ML estimates for real and hypothetical materials (not simulated directly)

crystal, symmetry, system, theory, result
AgAlO2, I-42d, -, ML-r2SCAN meta-GGA, r2SCAN band gap without spin-orbit coupling 1.16 eV
FeTi2O(PO4)2, Pnma, -, ML-r2SCAN+U shifted to the HSE06 gap, long-wavelength Δn 0.124
Hf4SbMnP2, P-6m2, -, ML-r2SCAN meta-GGA, transverse elastic wave velocity v_t 2.60 km s⁻¹
Sb2Se5, C2/m, -, ML-r2SCAN+rVV10, mean sound velocity v_m 1.51 km s⁻¹
GaSb/HgxCd1−xSe (x = 0.25) heterostructure (substrate: InAs(001)), -, -, ML-HSE06 + spin-orbit coupling, estimated bandgap of GaSb 0.61 eV
Ag2In2Se3S, C2, -, ML-HSE06 hybrid DFT, refraction index 2.59
VRhAu2, Cmmm, -, ML-r2SCAN meta-GGA, ε_2 at 0.75 eV excluding the intraband (Drude) term 59
Nb3Fe10In7, Immm, -, ML-r2SCAN meta-GGA, largest local moment 2.83 μB
Rb3Mg2NdO6, C2/m, -, ML-r2SCAN shifted to the HSE06 gap, optical anisotropy Δn (589 nm) 0.191
CsK8MnIrBr7, C2/m, -, ML-r2SCAN+rVV10, magnetic moment 0.001 μ_B/atom
Sr2Sc2Sn2O, I4/mmm, -, ML-r2SCAN meta-GGA, elastic stiffness constant C12 45 GPa
ErNiAl, P-62m, -, ML-r2SCAN meta-GGA, daylight transmittance of a 10 nm film 22.4 %
CaNi2Si5, P4/nmm, -, ML-r2SCAN meta-GGA, smallest eigenvalue of the unscreened plasma frequency tensor 3.54 eV
NaCaAlGeSe5, P21, -, ML-r2SCAN meta-GGA, cell volume per atom 26.7 A^3/atom
Y12Zn3Fe3Ni8Pt9, Pmm2, -, ML-r2SCAN meta-GGA, real dielectric function ε_1(633 nm) -2.8
Mg2NbCo9, P4/mmm, -, ML-r2SCAN meta-GGA, imaginary relative permittivity (2nk) at 633 nm 28.3
La3RuZn, P-1, -, ML-r2SCAN meta-GGA, spin-orbit-corrected cohesive energy E_coh 4.09 eV per atom
BeCd2In2Bi14O27, Pmmm, at 300 K, ML-r2SCAN meta-GGA, cutoff frequency for 90% of the phonon heat transport 221 1/cm
Sr3CaHf2O8, P4mm, -, ML-r2SCAN+U and HSE06, "maximum clamped-film piezoelectric constant e_31,f 0.85 C m⁻²"
Tb7SmNi16Ge8P8, P4mm, -, ML-r2SCAN meta-GGA, ε_2 at 3 eV excluding the intraband (Drude) term 11.2
CaCu4TiO(PO4)4, P42_12, -, ML-r2SCAN shifted to the HSE06 gap, long-wavelength Δn 0.044
ScU4SiSn3Rh2, P3m1, -, ML-r2SCAN meta-GGA, mean sound velocity v_m 2.28 km s⁻¹
AgNb4O9(SbO4), Cmcm, -, ML-r2SCAN meta-GGA, m_h* (DOS) 13.2 m_e
CaAl6Sn3O16, P-1, absolute temperature 300 K, ML-r2SCAN meta-GGA, median phonon group velocity (heat-carrying modes) 3.90 km s⁻¹